Estimates, from a fitted model

Columns: ML-estimated bandgap [eV]; ML-estimated highest phonon frequency [cm⁻¹]; ML-estimated volume modulus [GPa]; ML-estimated hardness [GPa]; ML-estimated thermal conductivity [W/(cm K)]
Si$_{0.99}$Ga$_{0.01}$ is 1.16 515 93 9.6 0.57
Pnma Cd2ZnSe3 is 1.96 219 56 1.06 0.0303
Ag$_{1.5}$Li$_{0.5}$SrSiS$_4$ is 2.74 550 54 2.60 0.0059
Sb$_{0.95}$Bi$_{0.05}$SeCl is 1.85 264 25.6 0.75 0.0090
SrAl$_2$P$_{1.4}$As$_{0.6}$O$_7$ is 5.21 1188 67 5.9 0.0181
Ba$_2$Bi$_2$Se$_5$ is 0.88 169 39.8 1.18 0.0068
Ag$_{2.22}$Ba$_6$Sn$_{4.78}$S$_{16}$ is 2.02 384 38.2 2.20 0.0067
R-3 CaPt0.17Hf0.83F6 is 4.92 661 36.7 2.99 0.0222